Surrogate-model predictions

{"formula": "θ-aluminum(III) oxide", "case": "substitutional silicon impurity at the oxygen site paired with a substitutional germanium impurity at the aluminum site", "xc": "surrogate HSE", "remark": "shallow levels aren't counted", "charge-state transition level (3+/+) referenced to the VBM [eV]": 1.92}
{"formula": "rutile titanium(IV) oxide", "sg": "No. 136", "case": "sodium interstitial defect paired with an oxygen monovacancy", "xc": "estimated HSE", "remark": "shallow levels aren't counted", "charge-state transition level (3+/+) referenced to the VBM [eV]": 3.03}